ML-r²SCAN gives SrSiGa (space group C2/m, No. 12) an absorptance averaged over the solar spectrum in the opaque limit of 54.2 %.
ML-r²SCAN gives InHfS2 (space group R-3m, No. 166) an absorptance averaged over the solar spectrum in the opaque limit of 48.6 %.
ML-r²SCAN predicts that PdSiP (space group P4/nmm, No. 129) has an absorptance averaged over the solar spectrum in the opaque limit of 52.6 %.
ML-r²SCAN gives VMo7 (space group P4/mmm, No. 123) an absorptance averaged over the solar spectrum in the opaque limit of 34.2 %.
ML-r²SCAN predicts that CaY2Ga (space group P4/mmm) has an absorptance averaged over the solar spectrum in the opaque limit of 42.7 %.
ML-r²SCAN gives TaMnB (space group P-62m, No. 189) an absorptance averaged over the solar spectrum in the opaque limit of 45.1 %.
ML-r²SCAN gives Zr2ScHfP4 (space group P2/m) an absorptance averaged over the solar spectrum in the opaque limit of 46.8 %.
ML-r²SCAN gives CaLaPt5Ge2 (space group P4/mmm) an absorptance averaged over the solar spectrum in the opaque limit of 40.3 %.
ML-r²SCAN gives Ca7Al3Sn2Pd3Rh (space group P-3m1) an absorptance averaged over the solar spectrum in the opaque limit of 44.2 %.
ML-r²SCAN gives Y3Zn9Ni4Au2 (space group R3, No. 146) an absorptance averaged over the solar spectrum in the opaque limit of 33.8 %.
ML-r²SCAN predicts that Y5N4As (space group I4/mmm, No. 139) has an absorptance averaged over the solar spectrum in the opaque limit of 71.2 %.
ML-r²SCAN gives Ti4TaZn5 (space group P4/mmm, No. 123) an absorptance averaged over the solar spectrum in the opaque limit of 43.7 %.
ML-r²SCAN predicts that Y2MnPt3Al4 (space group P-4m2, No. 115) has an absorptance averaged over the solar spectrum in the opaque limit of 38.8 %.
ML-r²SCAN predicts that MgPt4Zn12 (space group Im-3, No. 204) has an absorptance averaged over the solar spectrum in the opaque limit of 27.5 %.
ML-r²SCAN predicts that CaRuCoGe2 (space group I-4m2, No. 119) has an absorptance averaged over the solar spectrum in the opaque limit of 50.5 %.
ML-r²SCAN gives Ca4Pd3Cu (space group Pmm2, No. 25) an absorptance averaged over the solar spectrum in the opaque limit of 42.2 %.